Estimated by a model fitted to DFT

bixbyite In2O3, nearest-neighbour configuration of Se on the O sublattice and a single Hf atom replacing In by surrogate HSE06 (remark: shallow levels aren't counted) -> +3/+1 level below the conduction band minimum 1.59 eV
wurtzite GaN (P63mc), complex of Na on the Ga site and Zn on the Ga site by surrogate HSE06 (remark: shallow levels aren't counted) -> charge transition level (-1/-2) below the conduction band minimum 2.16 eV
crystalline InGaZnO4, with Ga and Zn ordered in rows, Ca_Zn-P_O complex by ML-estimated HSE06 (remark: shallow levels aren't counted) -> energy of the +1/0 transition below the conduction band bottom 0.92 eV
diamond cubic Si, Ag on Si's site next to interstitial Cu by ML-HSE06 (remark: shallow levels aren't counted) -> E_C − ε(0/-1) 0.39 eV
HfO2 (Pca21), extra Cr atom between lattice sites directly beside an extra O atom between lattice sites by ML-HSE06 (remark: shallow levels aren't counted) -> ε(-3/-4) measured down from the conduction band edge 0.57 eV
wurtzite ZnO (P63mc), nearest-neighbor pair of a missing O atom and Br on the O site by estimated HSE06 (remark: shallow levels aren't counted) -> +3/+1 transition level relative to the CBM (downward) 1.36 eV
hexagonal La2O3, complex of the Ge-on-La substitution and a single Sc atom replacing La at nearest-neighbour separation by ML-predicted HSE06 (remark: shallow levels aren't counted) -> distance of the +2/+1 level below the conduction band 4.73 eV
rutile TiO2 (P42/mnm), Zn on Ti's site next to interstitial Cr by estimated HSE06 (remark: shallow levels aren't counted) -> CBM-referenced depth of ε(+3/+2) 2.96 eV
rhombohedral LaAlO3, one P atom in place of a host O atom immediately neighbouring the La monovacancy by estimated HSE06 (remark: shallow levels aren't counted) -> energy of the -3/-4 transition below the conduction band bottom 2.23 eV
alpha-Al2O3, substitutional potassium on the aluminum sublattice next to a potassium atom at an interstitial site by ML-predicted HSE06 (remark: shallow levels aren't counted) -> charge transition level (+3/+2) below the conduction band minimum 8.07 eV
monoclinic ZrO2, substitutional Mn on the Zr sublattice paired with Ti replacing a Zr atom by surrogate HSE06 (remark: shallow levels aren't counted) -> transition level below conduction band (-1/-2) 2.37 eV
4H-SiC, P on Si's site next to Zn on Si's site by ML-estimated HSE06 (remark: shallow levels aren't counted) -> distance of the 0/-1 level below the conduction band 2.46 eV